Calculated results with some random noise added

approximate HSE06 run on m-HfO2, N substituting for O (remark: the host may rearrange around N_O(+6); N_O(+6) may not be converged; N_O(+5) may not be converged) finished: (+6/+5) level measured from the valence band maximum = 0.55 eV